Q: What does ML-r2SCAN+rVV10 give for LiH<sub>5</sub>N<sub>8</sub>O<sub>4</sub> (P2<sub>1</sub>/c, No. 14)?
A: The bulk over shear modulus is 2.23.

Q: What does ML-r2SCAN+rVV10 give for hafnium telluride (Hf<sub>3</sub>Te) (P4/mmm, No. 123)?
A: The bulk over shear modulus is 2.01.

Task: estimate the ML-DFT-r2SCAN result for the Mg-Ir compound Mg<sub>3</sub>Ir (P6<sub>3</sub>/mmc, No. 194).
Answer: bulk over shear modulus 2.75

Task: estimate the ML-r2SCAN+rVV10 result for AgInAl<sub>6</sub>CaSb<sub>8</sub> (P-1, No. 2).
Answer: bulk over shear modulus 2.29